Learned estimates of DFT results for real and hypothetical materials (not simulated directly)

- cubic In3La (Pm-3m): ML-r²SCAN+rVV10 cohesion energy 3.6 eV/atom
- CuFeRuPt (Pmmm): ML-r²SCAN (remark: probably metallic, and in good metals electrons carry most of the heat) κ_min 1.0 W/m-K